Values estimated by a neural network for real and hypothetical materials

BiCl3 bilayer | ML-r²SCAN+rVV10 (remark: this method failed a lab check) | ideal work of separation 0.192 J/m^2
FeTe bilayer | ML-r²SCAN+rVV10 (remark: this method failed a lab check) | ideal work of separation 0.324 J/m^2
MgAl2Te4 bilayer | ML-r²SCAN+rVV10 (remark: this method failed a lab check) | ideal work of separation 0.226 J/m^2
WS2 bilayer | ML-r²SCAN+rVV10 (remark: this method failed a lab check) | ideal work of separation 0.344 J/m^2
WSe2 bilayer | ML-r²SCAN+rVV10 (remark: this method failed a lab check) | ideal work of separation 0.350 J/m^2
TaTe2 bilayer | ML-r²SCAN+rVV10 (remark: this method failed a lab check) | ideal work of separation 0.413 J/m^2
Nb2AgF12 bilayer | ML-r²SCAN+rVV10 (remark: this method failed a lab check) | ideal work of separation 0.255 J/m^2
WCu2Te4 bilayer | ML-r²SCAN+rVV10 (remark: this method failed a lab check) | ideal work of separation 0.338 J/m^2
bilayer TiVTe4 | ML-r²SCAN+rVV10 (remark: this method failed a lab check) | ideal work of separation 0.362 J/m^2
Bi2S bilayer | ML-r²SCAN+rVV10 (remark: this method failed a lab check) | ideal work of separation 0.362 J/m^2
Co2Tl2Te5 bilayer | ML-r²SCAN+rVV10 (remark: this method failed a lab check) | ideal work of separation 0.443 J/m^2
CrSnI bilayer | ML-r²SCAN+rVV10 (remark: this method failed a lab check) | ideal work of separation 0.284 J/m^2
bilayer Hf2TlSe3 | ML-r²SCAN+rVV10 (remark: this method failed a lab check) | ideal work of separation 0.395 J/m^2
bilayer In2Te5 (space group 15) | ML-r²SCAN+rVV10 (remark: this method failed a lab check) | ideal work of separation 0.283 J/m^2
LaBiTe3 bilayer | ML-r²SCAN+rVV10 (remark: this method failed a lab check) | ideal work of separation 0.282 J/m^2
Bi2Te2S bilayer | ML-r²SCAN+rVV10 (remark: this method failed a lab check) | ideal work of separation 0.289 J/m^2
TaTi2Te2 bilayer | ML-r²SCAN+rVV10 (remark: this method failed a lab check) | ideal work of separation 0.397 J/m^2
CsTaCl6 bilayer | ML-r²SCAN+rVV10 (remark: this method failed a lab check) | ideal work of separation 0.220 J/m^2
InSBr bilayer | ML-r²SCAN+rVV10 (remark: this method failed a lab check) | ideal work of separation 0.204 J/m^2
AlGeTe3 bilayer | ML-r²SCAN+rVV10 (remark: this method failed a lab check) | ideal work of separation 0.249 J/m^2
bilayer TaSe2 | ML-r²SCAN+rVV10 (remark: this method failed a lab check) | ideal work of separation 0.359 J/m^2
HfTl2Cl6 bilayer | ML-r²SCAN+rVV10 (remark: this method failed a lab check) | ideal work of separation 0.269 J/m^2
Zr2PI2 bilayer | ML-r²SCAN+rVV10 (remark: this method failed a lab check) | ideal work of separation 0.291 J/m^2
ScPSe4 bilayer | ML-r²SCAN+rVV10 (remark: this method failed a lab check) | ideal work of separation 0.249 J/m^2
BiS2Se bilayer | ML-r²SCAN+rVV10 (remark: this method failed a lab check) | ideal work of separation 0.322 J/m^2
Nb2CS2 (1T polytype, 2 layers) | ML-r²SCAN+rVV10 (remark: this method failed a lab check) | ideal work of separation 0.393 J/m^2
bilayer Nb2SiF12 | ML-r²SCAN+rVV10 (remark: this method failed a lab check) | ideal work of separation 0.276 J/m^2
TlNH3F3 bilayer | ML-r²SCAN+rVV10 (remark: this method failed a lab check) | ideal work of separation 0.520 J/m^2
VMn2S3 bilayer | ML-r²SCAN+rVV10 (remark: this method failed a lab check) | ideal work of separation 0.365 J/m^2
bilayer In2Se5 | ML-r²SCAN+rVV10 (remark: this method failed a lab check) | ideal work of separation 0.317 J/m^2
NaSnPO3F(OH) bilayer | ML-r²SCAN+rVV10 (remark: this method failed a lab check) | ideal work of separation 0.565 J/m^2
NbOBr2 bilayer | ML-r²SCAN+rVV10 (remark: this method failed a lab check) | ideal work of separation 0.226 J/m^2